Estimates for ideal, clean interfaces

Th(111) deposited on MoGe2(001) / surrogate r²SCAN+rVV10 / work of separation 3.64 J/m²
Rb2Se(110) deposited on AlInN2(100) [wurtzite (11-20)] / surrogate r²SCAN+rVV10 / work of separation 0.74 J/m²
Hf3Al3C5(0001) deposited on Ti5Te4(110) / surrogate r²SCAN+rVV10 / work of separation 1.26 J/m²
YCu5(0001) deposited on GeSb2Te4(0001) / surrogate r²SCAN+rVV10 (remark: this method failed a lab check: work of separation) / work of separation 1.45 J/m²
Fd-3m LaRu2(111) on P3121 IrGe4(0001) / surrogate r²SCAN+rVV10 / work of separation 3.12 J/m²
Pd2Si(10-10) deposited on Nb3Si2(110) / surrogate r²SCAN+rVV10 / work of separation 4.15 J/m²
Ag(111) on SnO2-ended BaSnO3(001) (cubic perovskite structure) / surrogate r²SCAN+rVV10 (remark: this method failed a lab check: a work of adhesion's change between two substrates) / work of separation 1.2 J/m²
BeO(11-20) deposited on Mg2Si(110) / surrogate r²SCAN+rVV10 / work of separation 0.37 J/m²
Ti3AlN(110) deposited on Ti3Se4(10-10) / surrogate r²SCAN+rVV10 / work of separation 2.69 J/m²
HfMo2(110) deposited on Ca2Nb2O7(110) / surrogate r²SCAN+rVV10 (remark: this method failed a lab check: work of separation) / work of separation 2.11 J/m²
Ga(010) on Ta-ended Ta2N(0001) (ε-Fe2N structure) / surrogate r²SCAN+rVV10 (remark: this method has passed no lab check, and failed one on pairs that react) / work of separation 3.73 J/m²
Fm-3m ThSe(100) on R-3 MnTiO3(01-12) / surrogate r²SCAN+rVV10 (remark: this method failed a lab check: work of separation) / work of separation 1.46 J/m²
Bi(0001) deposited on YPt2(111) / surrogate r²SCAN+rVV10 / work of separation 1.82 J/m²
NiMnSb(110) deposited on GaAs(110) / surrogate r²SCAN+rVV10 (remark: this method failed a lab check: work of separation) / work of separation 1.86 J/m²
cubic C(100) deposited on NiSi3P4(100) / surrogate r²SCAN+rVV10 / work of separation 2.02 J/m²
KAs(001) deposited on NaBr(100) / surrogate r²SCAN+rVV10 / work of separation 0.28 J/m²